However they are worded, all statements below give machine-learned estimates of the named method's results, not calculations or measurements. Some random noise has been added.

Using estimated DFT (r2SCAN), we find that the best-site segregation energy (interface minus semiconductor interior) for a single chlorine interstitial at the boundary between Si(110) and a film of WGe2 (remark: an idealized interface) is about -3.7 eV.
In estimated hybrid DFT (HSE06), the pairing energy (neutral defects, isolated defects minus complex) associated with La on Si's site next to Ru on Si's site in diamond cubic Si (Fd-3m) is 2.5 eV.
In the case of Ag in an interstitial position next to C in an interstitial position (Ag$_{i}$–C$_{i}$) in wurtzite beryllia, the binding energy for neutral defects (energy cost of separating the pair) from estimated hybrid DFT (HSE06) is 5.3 eV.
Our estimated hybrid DFT (HSE06) estimate of the total binding energy for a dopant-vacancy complex of composition MgSn3V in diamond cubic Si (Fd-3m) (remark: all defects neutral) is 4.25 eV.
